Properties predicted by machine learning for materials that may not exist (not first-principles results).

When SiO2/HfO2 (amorphous, oxide dipole layer with P/Be = 75/25) is calculated with ML-r2SCAN (remark: a learned potential made the glass; this method failed a lab check; the HfO2 is largely crystalline), the Vt shift is -0.31 V.
When SiO2/HfO2 (amorphous, oxide dipole layer with Y/Eu = 75/25) is calculated with ML-r2SCAN (remark: a learned potential made the glass; this method failed a lab check; the HfO2 is largely crystalline), the Vt shift is -0.41 V.
When an amorphous SiO2/HfO2 gate stack with 10.9×10¹⁴ cations/cm² in its RbO_x dipole layer is calculated with ML-r2SCAN (remark: a learned potential made the glass; this method failed a lab check; the HfO2 is largely crystalline), the Vt shift is -2.19 V.
When SiO2/HfO2 (amorphous, oxide dipole layer with Ti/Mg = 75/25) is calculated with ML-r2SCAN (remark: a learned potential made the glass; this method failed a lab check; the HfO2 is largely crystalline), the Vt shift is -0.13 V.